Estimated by a model fitted to DFT

| crystal | space group | case | theory | remark | transition level ε(-1/-2) measured from the VBM [eV] |
|---|---|---|---|---|---|
| monoclinic HfO2 | P21/c | Lu on Hf's site next to interstitial N | estimated hybrid DFT (HSE06) | shallow levels aren't counted | 2.87 |